# Neural-network predictions (not first-principles results)

compound  space group  system  functional  remark  result
cubic BaZrO<sub>3</sub>(100)/zircon-type HfSiO<sub>4</sub>(110) stack  -  -  ML-r2SCAN+rVV10  this method failed a lab check  work of separation 1.19 J/m²
CuGaTe2  I-42d  interstitial Ga  ML-r2SCAN+rVV10 with HSE06 band edges  further charges may be stable  transition level above valence band (0/-1) 1.28 eV
Mo2 O10 Pb5  Cc, #9  -  ML-r2SCAN+U and PBEsol+U  -  static dielectric constant 30.7
amorphous Ag<sub>17</sub>Se<sub>83</sub>  -  -  ML-r2SCAN+rVV10  a learned potential made the glass  formation energy 0.08 eV/atom
Al2 Au5 Ga3 Sn2  P-3m1, #164  -  ML-r2SCAN  -  plasma frequency 6.32 eV
Cu(111) contact to ML ZrSe<sub>3</sub>  -  -  ML-r2SCAN+rVV10  -  unrelaxed work of separation 1.52 J/m²
(210) Cd1 Pd2 Tl1 surface  Fm-3m, #225  -  ML-RPBE  -  adsorption energy of CO by RPBE -0.71 eV
Gd5Si  C2/m  (110) surface  ML-r2SCAN  -  work function 2.97 eV
amorphous Ga<sub>36</sub>Sb<sub>14</sub>Se<sub>50</sub>  -  -  an ML model of a learned potential  -  density 4.89 g/cm³
amorphous 80.9GeO<sub>2</sub>–12.4Al<sub>2</sub>O<sub>3</sub>–6.7MgO (mol%)  -  -  ML-r2SCAN  a learned potential made the glass  predicted gap with tail states 3.58 eV
Co1 Er2 Gd2 Ir2 Mn1 O12  P-1, #2  -  ML-r2SCAN+U  -  mean electron effective mass 6.1 m_e
SbIr5Se  P4/mmm  (001) surface  ML-r2SCAN  -  adsorption energy of H by r2SCAN -0.58 eV
hexagonal Cr<sub>2</sub>AlC(0001)/orthorhombic CoAsS(100) stack, fit 4  -  -  ML-r2SCAN+rVV10  this method failed a lab check  work of separation 3.48 J/m²
amorphous Si<sub>44</sub>H<sub>48</sub>N<sub>8</sub> (ρ = 1.970 g/cm³)  -  -  ML-r2SCAN+rVV10  a learned potential made the glass  formation energy 0.00 eV/atom
Co1 Ge4 In1 Y4  C2/m, #12  neutral cobalt vacancy (V<sub>Co</sub>), Co-rich  ML-r2SCAN  -  formation energy 0.47 eV
monoclinic Ag<sub>2</sub>SiS<sub>3</sub>(10-1)/tetragonal SnF<sub>4</sub>(001) stack, fit 2  -  -  ML-r2SCAN+rVV10  this method failed a lab check  work of separation 0.24 J/m²